Learned estimates of DFT results for possibly hypothetical materials (not simulated directly).

Ti3Mo2N5 in P2/c, (201) surface; ML-r2SCAN; electron work function: 3.30 eV
BaSrCa2Cu in P4/mmm, (102) surface; ML-r2SCAN; electron work function: 2.64 eV
ScAuPd5(2 0 1) surface in P4/mmm; ML-r2SCAN; electron work function: 4.62 eV
CsHg2Cl2(1 1 0) surface in P4/mmm; ML-r²SCAN+rVV10; electron work function: 3.87 eV